Zr₄Co₃Ni (Pmm2) was studied in ML-r2SCAN, where its free-carrier plasma frequency equals 2.6 eV.
Within ML-r2SCAN, MnAuCoAl (Pmmm) is found to have a free-carrier plasma frequency of 5.2 eV.
ZrMnAl₂ (Cmcm) was studied in ML-r2SCAN, where its free-carrier plasma frequency equals 3.1 eV.
Within ML-r2SCAN, Ba₂Zn₇In (P-4m2) is found to have a free-carrier plasma frequency of 4.4 eV.
Within ML-r2SCAN, La₂Zr₃V₃Ga₁₄Fe₂ (P4/mmm) is found to have a free-carrier plasma frequency of 2.2 eV.
Within ML-r2SCAN, Y₃Au₄Al₂ (C2/m) is found to have a free-carrier plasma frequency of 4.1 eV.
Within ML-r2SCAN, Rh₂MnCo (Cmc2₁) is found to have a free-carrier plasma frequency of 3.2 eV.
TaNb14Pd (Cmmm) was studied in ML-r2SCAN, where its free-carrier plasma frequency equals 5.6 eV.
Within ML-r2SCAN, Pd₂CuAu₄ (C2/m) is found to have a free-carrier plasma frequency of 6.2 eV.
Mg3Ta2GaAg3 (Cm) was studied in ML-r2SCAN+rVV10, from the Fermi surface, where its mean plasma frequency equals 3.8 eV.
Within ML-r2SCAN+rVV10, Sr₂InSnSe₅ (Cmc2₁) is found to have a free-carrier plasma frequency of 1.8 eV.
SrY₆Sc₂Al₃Zn₂Ir₄ (Ibam) was studied in ML-r2SCAN, where its free-carrier plasma frequency equals 2.1 eV.